orthorhombic Ge₂LaS₄ (Cmcm)
functional: ML-r²SCAN+rVV10
root-mean-square Fermi velocity: 3.55 ×10⁵ m/s

triclinic F₂KMg₂NaO₁₀Si₄ (P1̄)
functional: ML-r²SCAN+rVV10
cohesive energy per atom: 5.83 eV per atom